tetragonal AgCu₂CeTe₄ in I4̄2m, No. 121, (1 0 2) surface plane | ML-r2SCAN+rVV10 | surface energy 0.47 J/m²
monoclinic LaCe₅N₆ in C2/m, No. 12, neutral N vacancy defect, N-rich | ML-r2SCAN+D4 | formation energy 3.57 eV